{"formula": "monolayer PbI2 on Ta(110)", "xc": "ML-r²SCAN+rVV10 with HSE06 band edges", "remark": "this method failed a lab check", "electron injection barrier [eV]": 1.1}